Machine-learning estimates, not calculations

zircon-type HfSiO4(100) grown on rhombohedral NaHF2(11-20) by ML-predicted r2SCAN+rVV10 => interfacial work of separation 0.87 J m⁻²
P63/mmc Ti2GaN(0001) on Pm-3m NdB6(111) by ML-predicted r2SCAN+rVV10 => interfacial work of separation 4.01 J m⁻²
tetragonal NbAs(101) grown on cubic ZrN(100) by ML-predicted r2SCAN+rVV10 => interfacial work of separation 2.01 J m⁻²
tetragonal Ta2B(001) grown on cubic MgAl2O4(100) by ML-predicted r2SCAN+rVV10 (remark: this method failed a lab check: work of separation) => interfacial work of separation 2.92 J m⁻²
Cmcm Pd3Te2(021) on Pnma Ni2Si(001) by ML-predicted r2SCAN+rVV10 => interfacial work of separation 2.87 J m⁻²
Re(0001) on Li2O(111) (antifluorite structure) by ML-predicted r2SCAN+rVV10 (remark: this method failed a lab check: a work of adhesion's change between two substrates) => interfacial work of separation 0.65 J m⁻²
CuPd(110) coating on rock salt-structured LiCl(001) by ML-predicted r2SCAN+rVV10 (remark: this method failed a lab check: a work of adhesion's change between two substrates) => interfacial work of separation 0.55 J m⁻²
Zr(0001) coating on Ga2O3(11−20) (corundum type) by ML-predicted r2SCAN+rVV10 (remark: this method failed a lab check: a work of adhesion's change between two substrates) => interfacial work of separation 3.97 J m⁻²
bcc V(100) grown on hexagonal Si3N4(10-10) by ML-predicted r2SCAN+rVV10 (remark: this method failed a lab check: work of separation) => interfacial work of separation 3.86 J m⁻²
orthorhombic CaTiO3(001) grown on antifluorite K2S(110) by ML-predicted r2SCAN+rVV10 => interfacial work of separation 0.82 J m⁻²
Im-3m Na(100) on Pm-3m TiRu(110) by ML-predicted r2SCAN+rVV10 => interfacial work of separation 1.33 J m⁻²
WC-type MoP(10-11) grown on rhombohedral Bi2Te2S(0001) by ML-predicted r2SCAN+rVV10 (remark: this method failed a lab check: work of separation) => interfacial work of separation 1.05 J m⁻²
Cd(0001) coating on rock salt-structured KCl(001) by ML-predicted r2SCAN+rVV10 (remark: this method failed a lab check: a work of adhesion's change between two substrates) => interfacial work of separation 0.28 J m⁻²
rock-salt NaI(110) grown on antifluorite K2S(111) by ML-predicted r2SCAN+rVV10 => interfacial work of separation 0.3 J m⁻²
tetragonal AlInP2(112) [zincblende (110)] grown on tetragonal BaHI(001) by ML-predicted r2SCAN+rVV10 => interfacial work of separation 0.22 J m⁻²
cubic MgAg(100) grown on cubic SrS(100) by ML-predicted r2SCAN+rVV10 (remark: this method failed a lab check: work of separation) => interfacial work of separation 0.64 J m⁻²
F-43m YPtSb(100) on Pm-3m Ca3PN(100) by ML-predicted r2SCAN+rVV10 => interfacial work of separation 1.48 J m⁻²
tetragonal Nb5Si3(100) grown on fcc Co(100) by ML-predicted r2SCAN+rVV10 => interfacial work of separation 4.69 J m⁻²
orthorhombic BaAg2(011) grown on CsCl-type HoHg(100) by ML-predicted r2SCAN+rVV10 => interfacial work of separation 1.56 J m⁻²
tetragonal Sn(101) grown on tetragonal CuInSe2(103) by ML-predicted r2SCAN+rVV10 (remark: this method failed a lab check: work of separation) => interfacial work of separation 0.92 J m⁻²
Pm-3m ScAl3(111) on Pm-3m Ti3InN(100) by ML-predicted r2SCAN+rVV10 => interfacial work of separation 2.68 J m⁻²
Pb(001) coating on SnO2-terminated cubic perovskite-structured BaSnO3(001) by ML-predicted r2SCAN+rVV10 (remark: this method failed a lab check: a work of adhesion's change between two substrates) => interfacial work of separation 0.98 J m⁻²
cubic TiNiSn(110) grown on zinc-blende AlSb(110) by ML-predicted r2SCAN+rVV10 => interfacial work of separation 2.36 J m⁻²
tetragonal TiSb2(110) grown on orthorhombic Ag3Sn(001) by ML-predicted r2SCAN+rVV10 => interfacial work of separation 1.8 J m⁻²
CrB-type TaB(111) grown on cubic SiC2N4(111) by ML-predicted r2SCAN+rVV10 (remark: this method failed a lab check: work of separation) => interfacial work of separation 1.72 J m⁻²
layered antiperovskite Na4OI2(001) grown on rhombohedral Ga3PO7(11-20) by ML-predicted r2SCAN+rVV10 => interfacial work of separation 0.94 J m⁻²
Zn(0001) on SiO2(110) (rutile structure) by ML-predicted r2SCAN+rVV10 (remark: this method failed a lab check: a work of adhesion's change between two substrates) => interfacial work of separation 0.54 J m⁻²
cubic C(110) grown on orthorhombic CsO(011) by ML-predicted r2SCAN+rVV10 => interfacial work of separation 0.6 J m⁻²
rhombohedral TlSbTe2(11-20) grown on orthorhombic OsP2(001) by ML-predicted r2SCAN+rVV10 => interfacial work of separation 1.12 J m⁻²
hexagonal HfB2(0001) grown on orthorhombic CaAg(010) by ML-predicted r2SCAN+rVV10 => interfacial work of separation 2.61 J m⁻²
cubic TaN(100) grown on cubic RbH(110) by ML-predicted r2SCAN+rVV10 (remark: this method failed a lab check: work of separation) => interfacial work of separation 0.81 J m⁻²
tetragonal Sr4P2O(101) grown on rhombohedral Ba2PCl(01-12) by ML-predicted r2SCAN+rVV10 => interfacial work of separation 0.97 J m⁻²